Neural-network predictions for possibly hypothetical materials (not calculations)

Task: estimate the ML-DFT (r2SCAN) result for Ti6NO2 in C2/m.
Answer: minimum unscreened plasma frequency 2.36 eV

Task: estimate the ML-DFT (r2SCAN) result for Sn4Ru3Au in R-3m.
Answer: minimum unscreened plasma frequency 3.33 eV

Task: estimate the ML-DFT (r2SCAN) result for Mg2AuGa in P4/mmm.
Answer: minimum unscreened plasma frequency 8.20 eV

Task: estimate the ML-DFT (r2SCAN) result for BaMg4Re2 in P4_2/mnm.
Answer: minimum unscreened plasma frequency 2.28 eV